## tetragonal GeO2(100)/Gd3GaO6(110)
ML-r²SCAN+rVV10 results
remark: this method failed a lab check
work of separation: 1.1 J/m²

## MoZn4Ge2 (Cmcm), (010) surface
ML-DFT-r2SCAN results
work function: 4.4 eV

## CdSe/MgSe0.75Te0.25 on GaSb(001)
ML-HSE06 + spin-orbit coupling results
remark: this method failed a lab check
hole barrier from the first layer into the second: 0.2 eV

## amorphous Ge26.4Te4.7Y2.7O66.2
ML-r²SCAN+rVV10 results
remark: a learned potential made the glass
Young's modulus: 53 GPa

## FeMg2O6Ru (R3, No. 146)
ML-r²SCAN+U results
remark: without LO-TO splitting
highest zone-center phonon: 709 cm-1

## O6SiTiZr (P2/m, No. 10)
ML-r²SCAN, averaged at 300 K, over all directions results
mean hole mass: 2.3 mₑ

## barium hexafluorogermanate (R-3m, No. 166), Al dopant on a Ge site
ML-DD-RSH-CAM results
remark: further charges may be stable
transition level above valence band (0/-1): 4.2 eV

## CuInS6Sb3Ti7 (Cm, No. 8)
ML-DFT-HSE06 results
predicted band gap: 0.0 eV